Rough figures, taken from calculations and perturbed at random

[approximate HSE06] rock-salt MgO, V_Mg–Na_Mg: binding energy for Na_Mg (q = -1) + V_Mg (q = -2) ⇌ (Na_Mg-V_Mg) (q = -3) (> 0 is attractive) = -1.02 eV